Predictions of a model fitted to DFT for materials that may not exist (not first-principles results):

With ML-HSE06+SOC, we obtain for the interface of Ge with InAlP (6.25% In) on InP(110) (remark: this method failed a lab check) a conduction band offset E_c(In0.0625Al0.9375P) − E_c(Ge) of 0.28 eV.
With ML-r²SCAN, we obtain for Rb6SiSnH14 [P-1] an enthalpy of formation of -0.25 eV per atom.
Calculations on the interface of ZnCdTe (87.5% Zn) with Cd0.875Mg0.125S0.25Se0.75 on ZnTe(110) with ML-HSE06+SOC (remark: this method failed a lab check) yield a valence band offset E_v(Zn0.875Cd0.125Te) − E_v(Cd0.875Mg0.125S0.25Se0.75) of 1.01 eV.
Calculations on Mg replacing Er in GaErS2 [Pnma] with ML-HSE (remark: further charges may be stable; 4f levels left out) yield a donor level (0/1+) above E_v of 0.09 eV.
With ML-r2SCAN+U and HSE06, we obtain for lithium indium tungstate (LiInW2O8) [C2/c] a static k value of 14.4.
With ML-HSE06+SOC, we obtain for the interface of CdMgSe (12.5% Cd) with InAlP (87.5% In) on InAs(110) (remark: this method failed a lab check) a valence band offset E_v(Cd0.125Mg0.875Se) − E_v(In0.875Al0.125P) of -1.24 eV.
With ML-r2SCAN with hybrid band edges, we obtain for the interface between amorphous In0.7Hf0.3O1.65 and 1L WS2 (remark: a learned potential made the glass; this method failed a lab check) a conduction band offset (In0.7Hf0.3O1.65 relative to WS2) of -0.44 eV.
Calculations on a (110)-oriented Pt2Fe4La surface [P42/mnm] with ML-r²SCAN yield an E_surf of 1.55 J/m².
Calculations on the Se interstitial in Sn3GeO8 [Immm] with an ML model of the study of a defect (r2SCAN, against HSE06's band edges) (remark: further charges may be stable) yield a defect formation energy for a midgap Fermi level, minimized over the allowed atomic chemical potentials of 3.01 eV.
Calculations on a (20-21)-oriented Rh5Sr surface [P6/mmm] with ML-r²SCAN yield a workfunction of 3.82 eV.
With ML-HSE06+SOC, we obtain for the interface of Al0.0625Ga0.9375As0.5625Sb0.4375 with Al0.1875Ga0.8125As0.3125Sb0.6875 on In0.375Al0.625As(001) (remark: this method failed a lab check) a valence band offset E_v(Al0.0625Ga0.9375As0.5625Sb0.4375) − E_v(Al0.1875Ga0.8125As0.3125Sb0.6875) of -0.21 eV.
Calculations on non-crystalline Si0.78Ta0.22O1.696N0.276 with ML-r²SCAN (remark: a learned potential made the glass) yield a formation energy of -2.59 eV per atom.
Calculations on amorphous Ge24As5S71 with an ML model of a learned potential yield a density ρ of 2.37 g/cc.
Calculations on 1L Bi2Te3 contacted by Sn(101) with ML-r2SCAN+rVV10 yield an energy per unit area to separate the interface into unrelaxed slabs of 0.41 J/m².
With ML-HSE, we obtain for Mo18H32CuN2O8P2 [P-1] a predicted energy gap of 1.15 eV.
With ML-r2SCAN with HSE06 band edges, we obtain for Mo replacing O in antimony sulfate (Sb2(SO4)3) [P21/c] (in the growth limit that most favours this defect) (remark: further charges may be stable) a defect formation energy E^f for a mid-gap Fermi level of 4.71 eV.
With ML-r²SCAN, we obtain for Ga3Si9Ni8 [P-3m1] an enthalpy of formation of -0.37 eV per atom.
With ML-r²SCAN, we obtain for TiGe2O4 [P42/mbc] a static k value of 47.1.
Calculations on UBaCl6 [I41/a] with ML-r2SCAN+U+rVV10 yield an electron effective mass m* of 24.0 m_e.
With ML-r2SCAN+rVV10, we obtain for a (001)-oriented In4RhLi surface [I4/mcm] a workfunction of 3.48 eV.
Calculations on CaCd2Se2O [Cmc21] with an ML model of an optimally tuned hybrid with spin-orbit coupling yield a predicted energy gap of 2.74 eV.
Calculations on Al replacing Sn in SnSrTeO6 [P312] with ML-r2SCAN with HSE06 band edges (remark: further charges may be stable) yield an acceptor level (1−/0) above E_v of 1.92 eV.
Calculations on AgIn5Te8 [P-42m] with ML-DD-r2SCANH with spin-orbit coupling yield a predicted energy gap of 1.06 eV.
Calculations on ZnHgMg2S4 [I-4] with ML-r2SCAN+rVV10 (remark: without LO-TO splitting) yield an ω_max(Γ) of 357 cm^-1.